# A fitted model's guesses (not first-principles results)

Sb in Ru at 700 K by ML-DFT (r2SCAN) → free energy of segregation to grain boundaries -0.77 eV
solid solution of phosphorus in molybdenum at a temperature of 800 K by ML-DFT (r2SCAN) → free energy of segregation to grain boundaries -1.77 eV
solid solution of lithium in titanium at a temperature of 400 K by ML-DFT (r2SCAN) → free energy of segregation to grain boundaries -0.16 eV
solid solution of boron in aluminum at a temperature of 700 K by ML-DFT (r2SCAN) → free energy of segregation to grain boundaries -0.78 eV